Properties predicted by machine learning for possibly hypothetical materials (not simulated directly)

Calculations on CrSb(100) [Fm-3m] covered by TiN(100) [Fm-3m] with ML-r2SCAN+rVV10 (remark: this method failed a lab check) yield a work of separation per unit area of 1.26 J/m².
With ML-r2SCAN+rVV10, we obtain for monolayer BiOCl on a Sn(101) electrode an unrelaxed work of adhesion of 0.25 J/m².
With ML-r2SCAN+rVV10, we obtain for amorphous As42Ge20Sb21Te17 (remark: a learned potential made the glass) a per-atom formation energy of 0.10 eV/atom.
With ML-r2SCAN and HSE06, we obtain for La2Fe2O3S2 (I4/mmm) a high-frequency dielectric constant ε∞ of 5.53.